Machine-learning estimates, not calculations

Fm-3m ThN(100) on Pmc21 AlGaN2(110) [wurtzite (10-10)] / ML-r²SCAN+rVV10 (remark: this method failed a lab check: work of separation) / W_sep: 2.06 J/m^2
CaZrO3 (001)/C-type Pr2O3 (110) stack / ML-r²SCAN+rVV10 / W_sep: 1.55 J/m^2
Y3Ge4 (001)/Sr2NI (0001) stack / ML-r²SCAN+rVV10 (remark: this method failed a lab check: work of separation) / W_sep: 0.46 J/m^2
TiS2 (0001)/InP (110) stack / ML-r²SCAN+rVV10 / W_sep: 0.35 J/m^2
P-3m1 BaMg2Sb2(0001) on P63/mmc MoS2(0001) / ML-r²SCAN+rVV10 / W_sep: 0.39 J/m^2
Immm Li2PdO2(011) on R-3m RbTmO2(0001) / ML-r²SCAN+rVV10 / W_sep: 0.39 J/m^2
ZrSi (010)/Nb3Au (100) stack / ML-r²SCAN+rVV10 / W_sep: 4.06 J/m^2
Cu2SnTe3 (010)/Si2CN4 (100) stack / ML-r²SCAN+rVV10 (remark: this method failed a lab check: work of separation) / W_sep: 0.39 J/m^2